Approximate values: calculated results with some random noise added.

For interstitial F (F_i) diffusion in rutile germanium dioxide (+1 charge state), we find the approximate DFT-r2SCAN E_m (3D, upper bound) to be about 2.08 eV.
The E_m (3D, upper bound) that approximate DFT-r2SCAN assigns to interstitial Ar (Ar_i) diffusion in corundum alumina (neutral) (remark: The lowest form's or the saddle's largest moves, in the smaller cell and then in HSE06, add up to over 0.8 Å, so HSE06's value is less sure) is about 2.20 eV.
This section concerns Sn migration by the interstitial mechanism in ZrSiO4 (I41/amd, zircon-type, charge +4) (remark: In r2SCAN a form with the displaced host atom further from the guest, or the host further rearranged, lies up to 0.6 eV below the lowest compact form), whose E_m (3D, upper bound) in approximate DFT-r2SCAN is about 1.67 eV.
According to approximate DFT-r2SCAN, the upper-bound migration barrier for 2D percolation within the (0 1 0) plane for interstitial Ru (Ru_i) diffusion in polar orthorhombic hafnium oxide (+1 charge state, unpaired electrons: 1) equals about 2.72 eV.
In the case of Ru migration by the interstitial mechanism in Al2O3 (R-3c, corundum, charge +1, unpaired electrons: 1), the E_m (3D, upper bound) from approximate DFT-r2SCAN is 2.9 eV.
Approximate DFT-r2SCAN | migration of the N_O–V_O pair in polar orthorhombic hafnium oxide (-1 charge state) (remark: The program warned of excitonic_instability at the lowest form or on the highest hop, so an electronic state may not be the lowest; At the highest saddle the closed shell isn't the lowest electronic state; If the spin changes on the way, to 2 unpaired electrons, the barrier in HSE06 could be as low as 3.03 eV) | upper-bound migration barrier for 2D percolation within the (0 1 0) plane | about 2.8 eV
The E_m (3D, upper bound) that approximate DFT-r2SCAN assigns to migration of the Sn_Ga–V_Ga pair in wurtzite gallium nitride (-2 charge state) is 2.3 eV.
The predicted E_m (3D, upper bound) for Zn migration by the interstitial mechanism in Al2O3 (C2/m, θ-phase, charge +2), using approximate DFT-r2SCAN, is 1.92 eV.
Method: approximate DFT-r2SCAN; property: E_m (3D, upper bound); structure: interstitial Mn (Mn_i) diffusion in ordered ferroelectric HZO (+3 charge state, unpaired electrons: 4); value: 2.77 eV.
